Estimated by a model fitted to DFT

fcc Cu (111)/cubic HfW2 (111) | estimated r2SCAN+rVV10 | work of separation W_sep 4.2 J/m2
orthorhombic IrSi (011)/tetragonal CuInSe2 (101) | estimated r2SCAN+rVV10 (remark: this method failed a lab check: work of separation) | work of separation W_sep 1.4 J/m2
orthorhombic CoAsS (010)/tetragonal SrMoO4 (001) | estimated r2SCAN+rVV10 | work of separation W_sep 1 J/m2
hexagonal NiSb (0001)/bcc W (111) | estimated r2SCAN+rVV10 | work of separation W_sep 4.3 J/m2